{"compound": "tetragonal AuPt₉Hf₂", "space_group": "P4/mmm", "method": "ML-r2SCAN", "bulk modulus [GPa]": 243}
{"compound": "monoclinic CsBSe₃", "space_group": "P2₁/c", "method": "ML-r2SCAN+rVV10, without spin-orbit coupling, over all directions", "mean electron effective mass [m_e]": 1.92}
{"compound": "MgAl2S4", "space_group": "I-4", "method": "ML-r2SCAN", "mean lattice thermal conductivity with one isotope of each element at 300 K by the Boltzmann equation in r2SCAN [W/(m K)]": 12.4}
{"compound": "monoclinic InAg₂Sr₂", "space_group": "C2/c", "system": "(001) slab", "method": "ML-r2SCAN", "surface energy [J/m2]": 0.67}